Neural-network predictions for materials that may not exist (not simulated directly)

When CoAl(110) on SnO(001) (litharge structure) is calculated with ML-r2SCAN+rVV10 (remark: this method failed a lab check), the work of separation is 1.4 J/m².

We ran ML-r2SCAN+rVV10 on orthorhombic PdGe(101) deposited on hexagonal SrCuAs(11-20) (remark: this method failed a lab check) and found that its work of separation is 1.7 J/m².

We ran ML-r2SCAN on the (210) surface of MgMn5S8 [F-43m] and found that its surface energy is 0.6 J/m2.

We ran an ML model of the study of adsorption in HSE06+D4 (starting from r2SCAN's structures) on a triclinic BiNbO4(0 0 1) slab and found that its adsorption energy of OH by HSE06+D4 is 1.9 eV.

When a N-for-Se substitution (N_Se) in Ca3SeS2 [P-3m1] is calculated with ML-r2SCAN with HSE06 band edges (remark: further charges may be stable), the transition level above valence band (0/-1) is 1.2 eV.

When Co2RhIr2 [P-3m1] is calculated with ML-r2SCAN, the plasma frequency is 6.4 eV.

When amorphous Al59Ta23Zr18 oxide is calculated with ML-r2SCAN+rVV10 (remark: a learned potential made the glass), the Young's modulus is 136 GPa.

When a La3GaSn6(0 1 0) slab [Cmmm] is calculated with ML-PBEsol, the work function is 3.8 eV.

When Ag2BeGeSe4 [I-4] is calculated with ML-r2SCAN (remark: without LO-TO splitting), the top optical phonon is 444 cm-1.

We ran ML-r2SCAN with HSE06 band edges on a Ta-for-Si substitution (Ta_Si) in BaSi2O2N2 [Pbcn] (remark: further charges may be stable) and found that its transition level above valence band (+1/0) is 3.9 eV.

When amorphous Ta0.92Ba0.08O2.38 is calculated with ML-r2SCAN+rVV10 (remark: a learned potential made the glass), the density is 7.4 g/cm³.

When C8H7O2RbTe [P21/c] is calculated with ML-r2SCAN, the electronic permittivity is 3.3.

We ran ML-r2SCAN+rVV10 on body-centered cubic Na(110) deposited on B32 LiGa(111) (remark: this method failed a lab check) and found that its work of separation is 0.7 J/m².

When Ni2B on β-Ga2O3(-201) is calculated with ML-r2SCAN with HSE06 band edges (remark: this method failed a lab check), the electron barrier is 0.1 eV.

When amorphous Sr0.71Zr0.29O1.29 is calculated with ML-r2SCAN (remark: a learned potential made the glass), the static dielectric constant is 15.

We ran ML-r2SCAN+rVV10 on amorphous Si37H51Sc12 at 2.000 g/cm³ (remark: a learned potential made the glass) and found that its formation energy is -0.1 eV/atom.